Estimates, from a fitted model

For each compound: ML-estimated band-gap energy [eV]; ML-estimated highest optical phonon frequency [cm⁻¹]
Al0.4Ga0.6Se is 2.3 409
NaSr0.03Eu0.97S2 is 1.8 262
AgNaS is 1.7 239
Cl3EuK is 3.1 225
O4PrSb is 3.8 737
CeOs2Se6Tl is 0.45 256
BaCCl2H12O11P2 is 6.7 3226
CoO3Tl [Pnma] is 1.0 630
HfS5Tb2 is 1.5 375
BaAlC4N7 [P63mc] is 5.0 2255
SrTe2Zn is 1.7 186
GaBiS0.03Te0.97O6 is 3.6 742
SrPr4Zr0.05Ti3.95O15 is 3.7 778
O5SnTb2 is 4.2 715
BiTe0.7Se0.3I is 0.55 167
MoCl3.96Br0.04O is 2.0 891
Bi3Ga0.3In0.7Sn2Se8 is 0.72 209
ordered TlTe0.5Se1.5 is 1.1 211
Bi0.7Sb1.3Se2.73S0.27 is 1.0 245
BaMoO7Sb2 is 3.0 906
Sr0.5Ta0.98Ru0.02O3 is 3.4 923
Mg0.55Cd0.45O is 3.8 493
Mn0.6Zn0.4Ga2S4 is 3.2 401
Ho2S8SiY2 is 2.6 499